ML-r2SCAN+rVV10 predicts that R-3m KDyS2(0001) on Cmcm LaRh(010) (remark: this method failed a lab check) has a work of separation (WoS) of 0.47 J/m^2. ML-r2SCAN+rVV10 gives Fm-3m YSe(100) on P-4m2 AlInAs2(001) [zincblende (100)] (remark: this method failed a lab check) a work of separation (WoS) of 1.07 J/m^2. ML-r2SCAN+rVV10 predicts that P42/mnm TaO2 (110) on a R-3c NdAlO3 (10-11) substrate (remark: this method failed a lab check) has a work of separation (WoS) of 1.89 J/m^2. ML-r2SCAN+rVV10 gives Fm-3m Rh(110) on C2/c Lu2SiO5(20-1) (remark: this method failed a lab check) a work of separation (WoS) of 1.51 J/m^2. ML-r2SCAN+rVV10 gives Fm-3m MgO (100) on an I4/mmm OsAl2 (001) substrate (remark: this method failed a lab check) a work of separation (WoS) of 1.07 J/m^2. ML-r2SCAN+rVV10 gives Pmmn Ag3Sn (100) on a Pm-3m YMg (111) substrate (remark: this method failed a lab check) a work of separation (WoS) of 2.36 J/m^2. ML-r2SCAN+rVV10 gives Pm-3m YbIn (111) on a Pm-3m LaAlO3 (110) substrate (remark: this method failed a lab check) a work of separation (WoS) of 1.64 J/m^2. ML-r2SCAN+rVV10 gives R-3m Ba2NF (01-12) on a R-3m SmSI (0001) substrate (remark: this method failed a lab check) a work of separation (WoS) of 0.33 J/m^2. ML-r2SCAN+rVV10 gives Pnma CaTiO3 (001) on a F-43m InP (110) substrate (remark: this method failed a lab check) a work of separation (WoS) of 0.91 J/m^2. ML-r2SCAN+rVV10 predicts that P42/mnm Ti2N (110) on a Pa-3 PdAs2 (100) substrate (remark: this method failed a lab check) has a work of separation (WoS) of 3.76 J/m^2. ML-r2SCAN+rVV10 gives F-43m ZnS (110) on a P4/nmm PrOBr (001) substrate (remark: this method failed a lab check) a work of separation (WoS) of 0.22 J/m^2. ML-r2SCAN+rVV10 gives F-43m YNiBi (110) on a Pbcn Mo2C (010) substrate (remark: this method failed a lab check) a work of separation (WoS) of 2.98 J/m^2. ML-r2SCAN+rVV10 predicts that R-3m PdCoO2 (0001) on a P-3m1 CaMg2N2 (0001) substrate (remark: this method failed a lab check) has a work of separation (WoS) of 2.60 J/m^2. ML-r2SCAN+rVV10 predicts that Fddd RuAl2 (101) on a Fd-3m ZnGa2O4 (110) substrate (remark: this method failed a lab check) has a work of separation (WoS) of 2.25 J/m^2. ML-r2SCAN+rVV10 predicts that I41md NbP(103) on P63mc AlN(11-20) (remark: this method failed a lab check) has a work of separation (WoS) of 1.41 J/m^2. ML-r2SCAN+rVV10 gives Pm-3m HfIr3 (111) on a P63/mmc BN (0001) substrate, fit 2 (remark: this method failed a lab check) a work of separation (WoS) of 0.62 J/m^2.